Surrogate-model predictions

Task: estimate the ML-r²SCAN+rVV10 result for Cmcm Pd3Te2(010) on P21/m ZrS3(001) (remark: this method failed a lab check: work of separation).
Answer: work of separation W_sep 0.61 J m-2

Task: estimate the ML-r²SCAN+rVV10 result for cubic zinc telluride (100) on cubic YNiSb(100).
Answer: work of separation W_sep 1.42 J m-2

Q: What does ML-r²SCAN+rVV10 give for hexagonal zirconium monotelluride (10-11) on cubic thorium monotelluride (100)?
A: The work of separation W_sep is 2.48 J m-2.

Task: estimate the ML-r²SCAN+rVV10 result for P-6m2 LiPd(0001) on Pnma TlAgTe(001) (remark: this method failed a lab check: work of separation).
Answer: work of separation W_sep 1.45 J m-2

Task: estimate the ML-r²SCAN+rVV10 result for cubic holmium monotelluride (100) on rhombohedral gallium oxide (10-11) (remark: this method failed a lab check: work of separation).
Answer: work of separation W_sep 1.83 J m-2

Task: estimate the ML-r²SCAN+rVV10 result for Pnna BiNbO4(010) on C2/c SnNb2O6(100).
Answer: work of separation W_sep 1.37 J m-2

Q: What does ML-r²SCAN+rVV10 give for orthorhombic Ir3Si4(100) on cubic TmAu(100)?
A: The work of separation W_sep is 3.66 J m-2.

Task: estimate the ML-r²SCAN+rVV10 result for trigonal SrMg2N2(0001) on tetragonal magnesium fluoride (100).
Answer: work of separation W_sep 0.62 J m-2

Q: What does ML-r²SCAN+rVV10 give for cubic Pd13Te3(100) on tetragonal molybdenum disilicide (001)?
A: The work of separation W_sep is 3.84 J m-2.

Q: What does ML-r²SCAN+rVV10 give for tetragonal V3S(110) on tetragonal dizirconium silicide (001)?
A: The work of separation W_sep is 3.4 J m-2.

Task: estimate the ML-r²SCAN+rVV10 result for cubic potassium(110) on cubic YPt2(111).
Answer: work of separation W_sep 1.34 J m-2

Q: What does ML-r²SCAN+rVV10 give for orthorhombic scandium digermanide (021) on cubic zirconium carbide (100)?
A: The work of separation W_sep is 2.08 J m-2.

Q: What does ML-r²SCAN+rVV10 give for the niobium monoboride (010)/iridium(001) interface (remark: this method has passed no lab check, and failed one on pairs that react)?
A: The work of separation W_sep is 5.87 J m-2.

Q: What does ML-r²SCAN+rVV10 give for I-42d CuGaS2(110) on P21/c Ba2TiO4(10-1)?
A: The work of separation W_sep is 1.19 J m-2.

Task: estimate the ML-r²SCAN+rVV10 result for tetragonal MnGa(001) on hexagonal trititanium aluminide (0001).
Answer: work of separation W_sep 3.96 J m-2

Task: estimate the ML-r²SCAN+rVV10 result for hexagonal lanthanum fluoride selenide (0001) on orthorhombic Cu2HgSiS4(010).
Answer: work of separation W_sep 0.42 J m-2